Sc18Ge3Rh3SO42 (P1) was studied in ML-r2SCAN, of the electrons alone, at long wavelengths, where its optical anisotropy Δn equals 0.241.
PtK₂O₂ (I4/mmm) was studied in ML-r2SCAN and r2SCAN+rVV10, where its optical anisotropy Δn equals 0.439.
Sc₂AgO₇ (P1̄) was studied in ML-hybrid DFT (HSE06), where its optical anisotropy Δn equals 0.501.
MgZn₂F₆ (Pnnm) was studied in ML-hybrid DFT (HSE06), where its optical anisotropy Δn equals 0.019.
Mo₅Zn₃Be₆La₂N₁₈ (Cc) was studied in ML-hybrid DFT (HSE06), where its optical anisotropy Δn equals 0.115.
CaLaGaB2O7 (Cmm2) was studied in ML-DFT (r2SCAN), where its optical anisotropy Δn equals 0.032.
Within ML-r2SCAN, of the electrons alone, at long wavelengths, calcium arsenate (Ca₃(AsO₄)₂) (P3̄m1) is found to have an optical anisotropy Δn of 0.023.
Y3ONS2 (C2/m) was studied in ML-DFT (r2SCAN), where its optical anisotropy Δn equals 0.056.
CoSb₂Se₂O₄F₁₂ (P1̄) was studied in ML-r2SCAN+U+rVV10 and HSE06, where its optical anisotropy Δn equals 0.097.
LiNbUO6 (P-421m) was studied in ML-hybrid DFT (HSE06), where its optical anisotropy Δn equals 0.129.
Within ML-hybrid DFT (HSE06), CdTe₄ (P3₁21) is found to have an optical anisotropy Δn of 0.676.
indium phosphate (InPO₄) (Cmmm) was studied in ML-hybrid DFT (HSE06), where its optical anisotropy Δn equals 0.096.
BaCr2S4 (Pmmn) was studied in ML-hybrid DFT (HSE06), where its optical anisotropy Δn equals 0.348.
TbAl₂N₃ (Cmc2₁) was studied in ML-hybrid DFT (HSE06), where its optical anisotropy Δn equals 0.049.
ZrW2O8 (Pm) was studied in ML-hybrid DFT (HSE06), where its optical anisotropy Δn equals 0.084.
Ca2NbNiO6 (I4/m) was studied in ML-hybrid DFT (HSE06), where its optical anisotropy Δn equals 0.194.
Within ML-r2SCAN and r2SCAN+rVV10, CdFrCl₃ (Pnma) is found to have an optical anisotropy Δn of 0.020.
Within ML-hybrid DFT (HSE06), K₃SeO₄ (Fmm2) is found to have an optical anisotropy Δn of 0.019.
CrSrS₂O₈ (R3̄) was studied in ML-r2SCAN+U and HSE06, where its optical anisotropy Δn equals 0.017.
Within ML-hybrid DFT (HSE06), Co₃OF₅ (C2/m) is found to have an optical anisotropy Δn of 0.258.
Within ML-hybrid DFT (HSE06), ilesite (MnSO₄·4H₂O) is found to have an optical anisotropy Δn of 0.023.
Within ML-PBEsol+U, RaTi3PtF16 (P1) is found to have an optical anisotropy Δn of 0.064.
Within ML-hybrid DFT (HSE06), Al₃Na₃Te₂O₁₂ (Ia3̄d) is found to have an optical anisotropy Δn of 0.000.
Within ML-r2SCAN+U and PBEsol+U, AlNb₂O₆ (P2/c) is found to have an optical anisotropy Δn of 0.561.